Machine-learning estimates, not calculations

We ran ML-r2SCAN+rVV10 on the fcc Ag (111)/wurtzite CuI (0001)B interface (remark: this method failed a lab check: work of separation) and found that its work of separation W$_{sep}$ is 0.4 J/m^2.

We ran ML-r2SCAN+rVV10 on the hexagonal Tc (10$\bar{1}$0)/orthorhombic Bi$_2$GeO$_5$ (100) interface (remark: this method failed a lab check: work of separation) and found that its work of separation W$_{sep}$ is 2.5 J/m^2.

When the cubic Mo$_3$Ga (100)/hexagonal YB$_2$ (10$\bar{1}$1) interface is calculated with ML-r2SCAN+rVV10, the work of separation W$_{sep}$ is 4.2 J/m^2.

We ran ML-r2SCAN+rVV10 on Ibam Ti6Ge5(010) on F-43m GaP(110) (remark: this method failed a lab check: work of separation) and found that its work of separation W$_{sep}$ is 1.7 J/m^2.

When P21/m Ir4Si5(100) on R3m BaTiO3(11-20) is calculated with ML-r2SCAN+rVV10 (remark: this method failed a lab check: work of separation), the work of separation W$_{sep}$ is 1 J/m^2.

When the orthorhombic Cu$_3$Ge (001)/cubic LuRh$_2$ (100) interface is calculated with ML-r2SCAN+rVV10, the work of separation W$_{sep}$ is 3.1 J/m^2.

We ran ML-r2SCAN+rVV10 on the orthorhombic PtGe$_2$ (010)/hexagonal PtSb (10$\bar{1}$0) interface and found that its work of separation W$_{sep}$ is 1.3 J/m^2.

We ran ML-r2SCAN+rVV10 on the hexagonal NbAu$_2$ (10$\bar{1}$0)/tetragonal FePd (101) interface and found that its work of separation W$_{sep}$ is 4.5 J/m^2.

When the cubic LaZn (110)/rhombohedral RbHoSe$_2$ (0001) interface is calculated with ML-r2SCAN+rVV10 (remark: this method failed a lab check: work of separation), the work of separation W$_{sep}$ is 0.2 J/m^2.

We ran ML-r2SCAN+rVV10 on the hexagonal MoSe$_2$ (0001)/cubic ScPdSb (110) interface and found that its work of separation W$_{sep}$ is 0.6 J/m^2.

We ran ML-r2SCAN+rVV10 on Cmcm CrB(111) on R-3m RbDyS2(10-11) (remark: this method failed a lab check: work of separation) and found that its work of separation W$_{sep}$ is 1 J/m^2.

We ran ML-r2SCAN+rVV10 on the antiperovskite Ti$_3$AlN (100)/hexagonal Tb (10$\bar{1}$0) interface and found that its work of separation W$_{sep}$ is 2.5 J/m^2.

We ran ML-r2SCAN+rVV10 on the hexagonal TaS$_2$ (0001)/cubic Ge (110) interface (remark: this method failed a lab check: work of separation) and found that its work of separation W$_{sep}$ is 0.8 J/m^2.

We ran ML-r2SCAN+rVV10 on the B$_{27}$-TiB (210)/rhombohedral RbNdSe$_2$ (10$\bar{1}$4) interface (remark: this method failed a lab check: work of separation) and found that its work of separation W$_{sep}$ is 1.2 J/m^2.

We ran ML-r2SCAN+rVV10 on the cubic AgBr (111)/trigonal TiS$_2$ (0001) interface and found that its work of separation W$_{sep}$ is 0.5 J/m^2.

When the antiperovskite Ti$_3$AlN (100)/orthorhombic Te$_2$SO$_7$ (010) interface is calculated with ML-r2SCAN+rVV10 (remark: this method failed a lab check: work of separation), the work of separation W$_{sep}$ is 0.9 J/m^2.

We ran ML-r2SCAN+rVV10 on P63/mmc Os(10-10) on P-3m1 SrMg2As2(10-11) (remark: this method failed a lab check: work of separation) and found that its work of separation W$_{sep}$ is 2 J/m^2.

When the anti-ThCr2Si2-type Gd$_2$BiO$_2$ (001)/tetragonal MgSiAs$_2$ (101) interface is calculated with ML-r2SCAN+rVV10 (remark: this method failed a lab check: work of separation), the work of separation W$_{sep}$ is 1.7 J/m^2.

When Fm-3m HfC(100) on Pm-3m ScAl3(100) is calculated with ML-r2SCAN+rVV10, the work of separation W$_{sep}$ is 2.3 J/m^2.

We ran ML-r2SCAN+rVV10 on the cubic LaZn (100)/hexagonal BaAg$_5$ (11$\bar{2}$1) interface and found that its work of separation W$_{sep}$ is 1.9 J/m^2.

We ran ML-r2SCAN+rVV10 on the AlB2-type ThNi$_2$ (10$\bar{1}$0)/orthorhombic PdSi (111) interface and found that its work of separation W$_{sep}$ is 4.5 J/m^2.

When the α-SrTa$_2$O$_6$ (001)/pyrochlore La$_2$Zr$_2$O$_7$ (110) interface is calculated with ML-r2SCAN+rVV10, the work of separation W$_{sep}$ is 1.4 J/m^2.

We ran ML-r2SCAN+rVV10 on Pm-3m ZrIr3(110) on R-3m PtCoO2(01-12) and found that its work of separation W$_{sep}$ is 3 J/m^2.

When the pyrite-type CuS$_2$ (100)/monoclinic SrBi$_2$O$_4$ (100) interface is calculated with ML-r2SCAN+rVV10 (remark: this method failed a lab check: work of separation), the work of separation W$_{sep}$ is 0.3 J/m^2.

When the cubic YMg (110)/hexagonal LaCu$_2$ (10$\bar{1}$1) interface is calculated with ML-r2SCAN+rVV10, the work of separation W$_{sep}$ is 2.1 J/m^2.

We ran ML-r2SCAN+rVV10 on the CsCl-type NdCd (110)/hexagonal Tm (10$\bar{1}$0) interface and found that its work of separation W$_{sep}$ is 2.1 J/m^2.

When Pt(111) on MoSi2(001) (molybdenum disilicide structure) is calculated with ML-r2SCAN+rVV10 (remark: this method has passed no lab check, and failed one on pairs that react), the work of separation W$_{sep}$ is 4.9 J/m^2.

We ran ML-r2SCAN+rVV10 on Pm-3m BaMoO3(111) on R3m NiS(11-20) and found that its work of separation W$_{sep}$ is 2.6 J/m^2.

When P63/mmc Zr(10-10) on Cmcm Al2TiO5(010) is calculated with ML-r2SCAN+rVV10 (remark: this method failed a lab check: work of separation), the work of separation W$_{sep}$ is 2.3 J/m^2.

When Al (001) on top of Al-terminated Ti$_2$AlN (0001) (211 MAX structure) is calculated with ML-r2SCAN+rVV10 (remark: this method has passed no lab check, and failed one on pairs that react), the work of separation W$_{sep}$ is 2.3 J/m^2.

When the orthorhombic Ir$_2$Si (001)/fcc Al (100) interface is calculated with ML-r2SCAN+rVV10, the work of separation W$_{sep}$ is 3.9 J/m^2.

We ran ML-r2SCAN+rVV10 on Zn (0001) on top of VC (110) (rock salt structure) (remark: this method has passed no lab check, and failed one on pairs that react) and found that its work of separation W$_{sep}$ is 2.7 J/m^2.